Surrogate-model predictions

According to surrogate r2SCAN, interstitially diffusing Pt with charge 0 in fluorite CaF2 has a migration barrier of 1.08 eV.
According to ML-HSE06, Cu migration by the interstitial mechanism in HfZrO4 (Pc) (ordered ferroelectric, charge 0) has a migration barrier of 1.21 eV.
According to ML-predicted r2SCAN, Au migration by the interstitial mechanism in AlAs (F-43m) (zinc-blende, charge +1) has a migration energy of 0.43 eV.
At the ML-predicted HSE06 level, Cd on the Si site paired with a Si vacancy carrying total charge -2 in SiC (4H) shows a hopping barrier for long-range diffusion of 3.63 eV.
According to ML-predicted r2SCAN, He_i in TiN (rock-salt) has a long-range migration barrier of 0.7 eV.
At the estimated r2SCAN level, substitutional As on the Rh sublattice diffusing with a Rh vacancy in fcc Rh shows a migration barrier of 1.37 eV.
At the ML-predicted r2SCAN level, Bi migration by the interstitial mechanism in SrTiO3 (I4/mcm) (tetragonal, charge +1) shows a migration barrier of 1.19 eV.
According to estimated r2SCAN, Co atom at an interstitial site in charge state +3 in GeO2 (rutile) has an energy barrier for diffusion (excluding formation) of 2.33 eV.
According to ML-r2SCAN, Zr_C + V_C complex in TaC (rock-salt) has a migration barrier of 4.35 eV.
At the estimated r2SCAN level, vacancy-assisted Mn on N sites (with V_N) in ZrN (rock-salt) shows a long-range migration barrier of 3.85 eV.
At the ML-predicted r2SCAN level, Pd(i)(+2) in Si2N2O (orthorhombic) shows an activation energy for migration of 0.57 eV.
According to ML-estimated r2SCAN, I migration by the interstitial mechanism in In2O3 (Ia-3) (bixbyite, charge +3) has a migration energy of 1.53 eV.
At the ML-estimated r2SCAN level, Se_N–V_N pair with charge +2 in Si3N4 (P63/m) (β-phase) shows a migration enthalpy of 4.97 eV.
According to ML-predicted r2SCAN, vacancy-assisted W on Al sites (with V_Al) carrying total charge -2 in Al2O3 (R-3c) (corundum) has a migration barrier of 2.97 eV.
According to surrogate r2SCAN, Ge on interstitial sites with charge +2 in zinc-blende ZnSe has a hopping barrier for long-range diffusion of 0.87 eV.
According to estimated HSE06, O-site C with an adjacent O vacancy with charge 0 in BeO (wurtzite) has a migration enthalpy of 4.3 eV.